Properties predicted by machine learning for real and hypothetical materials (not first-principles results)

When KEuBr3 [Cmcm] is calculated with ML-r2SCAN+rVV10, the predicted bandgap volume deformation potential αV is -0.66 eV.
We ran ML-r2SCAN+rVV10 on OsTe2I12 [C2/m] and found that its predicted bandgap volume deformation potential αV is 0.88 eV.
We ran ML-DFT-r2SCAN on monoclinic AlWN3 [P2_1/m, #11] and found that its predicted bandgap volume deformation potential αV is 0.76 eV.
When monoclinic Ca5N2S2 [C2/m, #12] is calculated with ML-r2SCAN+rVV10, the predicted bandgap volume deformation potential αV is -1.98 eV.
We ran ML-DFT-r2SCAN on monoclinic Ba2CrO5 [C2/m, #12] and found that its predicted bandgap volume deformation potential αV is 2.88 eV.
We ran ML-DFT-r2SCAN on orthorhombic K2Mg(P3)4 [Pca2_1, #29] and found that its predicted bandgap volume deformation potential αV is 1.42 eV.
We ran ML-r2SCAN+U on triclinic MnAs2Te2O10 [P-1, #2] and found that its predicted bandgap volume deformation potential αV is 1.60 eV.
We ran ML-DFT-r2SCAN on triclinic La4RuSi5O18 [P1, #1] and found that its predicted bandgap volume deformation potential αV is -0.01 eV.